Within ML-r2SCAN shifted to the HSE06 gap, As3KO5 (space group P2_1/c, No. 14) is found to have an onset of direct absorption at 1 per μm of 4.86 eV.
Within ML-r²SCAN, BaCa2O6Te (space group Fm-3m, No. 225) is found to have a gap slope with pressure of 66 meV/GPa.
A substitutional Ga impurity at the Hf site in Er2HfS5 (space group Pnma, No. 62) (in the growth limit that most favours this defect) was studied in ML-r2SCAN with HSE06 band edges (remark: further charges may be stable), where its formation energy with Fermi level at valence band top (charge +1) equals 1.26 eV.
Within ML-r2SCAN with HSE06 band edges, a Sr-site vacancy in BeO9Sb2Sr3 (space group P6_3/mmc, No. 194) (in the growth limit that most favours this defect) (remark: further charges may be stable) is found to have a formation energy with Fermi level at valence band top (charge +2) of 3.68 eV.
AgK3O8S2 (space group P-3m1, No. 164) was studied in ML-r2SCAN shifted to the HSE06 gap, where its direct absorption at 589 nm equals 0.0 per μm.
Within ML-r²SCAN, Ag3Au4CaY2 (space group C2/m, No. 12) is found to have an interband ε2 (0.5 eV) of 78.
Within ML-r2SCAN+rVV10, Bi2LaNa3S6 (space group C2/m, No. 12) is found to have a volume of 24.1 Å³ per atom.
Ga2Cu12Ge12Ir3Au8 (space group P3m1) was studied in ML-r²SCAN, where its interband ε2 (3 eV) equals 12.7.